# Machine-learning estimates (not simulated directly)

Compound  Symmetry  Method  Remark  Result
CsNa2BN2  I4/mmm  ML-DFT (r2SCAN)  -  hole effective mass mh* 2.5 m₀
glassy Ti-Si-Zr-O-N (cation ratio Ti:Si:Zr = 74:18:8, N/(N+O) = 0.35)  -  ML-r2SCAN+rVV10  a learned potential made the glass  Young's modulus (Y) 148 GPa